ML-r2SCAN+rVV10 predicts that C4H16B2N2 (space group P-1) has a ∂E_g/∂p of 19 meV/GPa.
ML-r2SCAN meta-GGA predicts that CuTiTeO5 (space group Pmma) has a ∂E_g/∂p of 0 meV/GPa.
ML-r2SCAN meta-GGA predicts that Dy2CeS5 (space group Pnma) (remark: 4f levels left out) has a ∂E_g/∂p of 0 meV/GPa.
ML-r2SCAN meta-GGA predicts that Cs2Pd(H2O2)(CN)4 (space group C2/c) has a ∂E_g/∂p of -175 meV/GPa.